Surrogate-model predictions

wurtzite AlN, substitutional S on the N sublattice beside substitutional Mn on the Al sublattice by ML-predicted HSE06 → binding energy (positive if they attract) (between neutral defects) 4.03 eV
monoclinic ZrO2 (space group P21/c), interstitial Cl next to interstitial Cu by surrogate HSE06 (remark: shallow levels aren't counted) → E(+3/+2) − E_VBM 1.93 eV